Calculated results with some random noise added

compound, case, method, binding energy (positive if they attract) (Al_Hf(-1) + Ta_Hf(0) → Al_Hf–Ta_Hf(-1)) [eV]
polar orthorhombic HfO2, Al on Hf's site next to Ta on Hf's site, approximate HSE06, 0.16